Output of a DFT surrogate for known or invented materials (not calculations)

Calculations on Mg2RhGe2 in P4/mbm with ML-r²SCAN yield a Drude plasma energy ħΩ_p of 4.08 eV.
Calculations on the Ta₅Mg₄C₈ (013) surface in Immm with ML-r²SCAN yield a WF of 3.87 eV.
Calculations on B₉H₂₃C₄N₁₅O₇ in P4/mmm with ML-r2SCAN+rVV10 yield an electron effective mass of 4.5 m₀.
With ML-r2SCAN+rVV10, we obtain for monolayer α-In2Se3 (tetrahedral In down) on Ti(10-11) an unrelaxed work of adhesion of 6.28 J/m^2.
With ML-r²SCAN, we obtain for Ni₆Ca₄F₁₉ in I23 a Drude plasma energy ħΩ_p of 0.69 eV.
Calculations on Be solute in hcp Co at 650 K with ML-r²SCAN yield a segregation free energy at grain boundaries (ΔF_seg) of -0.28 eV.
Calculations on Ag3SnP7 in P21/m (at 300 K) with ML-r²SCAN yield a κ_L (isotopically pure) of 2.78 W/(m K).
Calculations on the HfIr₃/4H-SiC(0001) contact with ML-r²SCAN yield an interface energy per unit area of 1.32 J/m^2.
With ML-HSE06 with spin-orbit coupling where it matters, averaged at 300 K, we obtain for CuLaBa₃As₄ in P2₁/c (carriers: holes) a direction-averaged hole mass from HSE06 of 0.59 m₀.
Calculations on Sb in dilute solid solution in Fe in Fm3̄m with ML-r²SCAN yield a solution energy relative to the elemental solute of 0.71 eV.
With ML-r²SCAN, we obtain for a dilute Cu solute in As in Fm-3m a solution energy relative to the elemental solute of 0.12 eV.
With ML-r²SCAN, we obtain for the (10-1) surface of K2TiV2MoO11 in C2/c a VBM depth below vacuum of 7.14 eV.